Estimates from a network trained on simulations for real and hypothetical materials (not simulated directly):

We ran an ML model of the study of a defect (r2SCAN, against HSE06's band edges, with one trapped carrier's self-interaction removed) on interstitial H in NaGaGeO4 [I-4] (remark: further charges may be stable) and found that its E_form (mid-gap Fermi level, growth conditions favoring the defect) is 0.22 eV.
We ran ML-r2SCAN with HSE06 band edges on a hafnium-on-thallium antisite defect (HfTl) in HfO20Tl12 [I23, cubic] (in the growth environment that most promotes this defect) (remark: further charges may be stable) and found that its formation energy for E_F in the middle of the band gap is -0.93 eV.